Estimates for ideal, clean interfaces

Compound; Theory; Work of separation [J/m^2]
cubic SrZrO3 (100)/tetragonal AuI (001); estimated r2SCAN+rVV10; 0.4
tetragonal AgGaTe2 (101)/cubic BaF2 (110); estimated r2SCAN+rVV10; 0.2